A fitted model's guesses for known or invented materials (not first-principles results)

At the ML-r2SCAN level, neutral V_Ta in Ta₃As [Pm3̄n, no. 223] (under tantalum-rich conditions) shows an E_form of 2.18 eV.
At the ML-r2SCAN level, Sc₄IrSi₃ [Pmm2, no. 25] shows a plasma frequency ωp of 2.93 eV.
According to ML-r2SCAN, tin-silicon metallic glass (93 at.% Sn and 7 at.% Si) (remark: a learned potential made the glass) has a static dielectric constant of 24.7.
At the ML-r²SCAN+rVV10 level, BaY₃Ge₂SbTe₃N₆ [Pnma, no. 62] shows a shear modulus of 38.6 GPa.
According to ML-r2SCAN, neutral v_Cu in V₇Cu₇B₂S₃O₂₁ [R3, no. 146] (under copper-rich conditions) has an E_form of 0.15 eV.
At the ML-r2SCAN level, ZrSn₂O₆ [P3̄1m, no. 162] shows a bulk modulus of 202 GPa.
According to ML-r²SCANh, SrSnAs2 [C2/c] has a formation enthalpy of -0.74 eV/atom.
At the ML model of a learned potential level, a-Si₂₄.₂Al₈.₈Ta₂.₁O₆₁N₃.₉ shows a density of 2.70 g/cm3.